# A fitted model's guesses (not simulated directly)

Task: estimate the ML-HSE06 result for VDySr$_2$O$_6$ (P2$_1$/c, No. 14).
Answer: electronic contribution to the dielectric constant 4.79

Q: What does ML-HSE06 give for Ba2SrTi3O9 (Cmm2)?
A: The electronic contribution to the dielectric constant is 5.03.

Q: What does ML-HSE06 give for SnTe$_3$O$_8$ (Ia$\bar{3}$, No. 206)?
A: The electronic contribution to the dielectric constant is 4.05.

Task: estimate the ML-HSE06 result for Nb$_2$S$_3$I$_2$Br$_2$ (C2, No. 5).
Answer: electronic contribution to the dielectric constant 5.55

Task: estimate the ML-r2SCAN result for Sr$_2$Ca$_2$AsPH$_2$ (P2$_1$, No. 4).
Answer: electronic dielectric permittivity ε$_{el}$ (r2SCAN meta-GGA) 6.38

Q: What does ML-r2SCAN give for In$_5$Gd$_3$O$_{12}$ (Ia$\bar{3}$d, No. 230)?
A: The electronic dielectric permittivity ε$_{el}$ (r2SCAN meta-GGA) is 4.28.

Task: estimate the ML-HSE06 result for magnesium fluoroborate (I4$_1$/a, No. 88).
Answer: electronic contribution to the dielectric constant 1.86

Q: What does ML-r2SCAN give for CuZn$_2$Al$_3$Se$_3$S$_3$ (P$\bar{4}$2m, No. 111)?
A: The electronic contribution to the dielectric constant is 5.96.